These calculated values have been blurred a little, so none is exact

{"compound": "SiC", "system": "diffusing Cr interstitials carrying total charge 0, 4H", "method": "approximate r2SCAN", "remark": "At the highest saddle the closed shell isn't the lowest electronic state; If the spin changes on the way, to 2 unpaired electrons, the barrier in r2SCAN in the smaller cell could be as low as 3.01 eV; If the spin changes on the way, to 4 unpaired electrons, the barrier in r2SCAN could be as low as 2.60 eV; If the spin changes on the way, to 4 unpaired electrons, the barrier in HSE06 could be as low as 2.50 eV", "rate-limiting migration barrier (within the (0 0 1) plane) [eV]": 3.21}
{"compound": "NiSi2", "space_group": "Fm-3m", "system": "Au migration by the vacancy mechanism, fluorite-type, on Ni's site, paired with a vacancy of Ni", "method": "approximate r2SCAN", "remark": "In r2SCAN the search met a form with two or more host atoms on other elements' sites, 3.1 eV under the path's top", "migration enthalpy (in all three dimensions) [eV]": 3.77}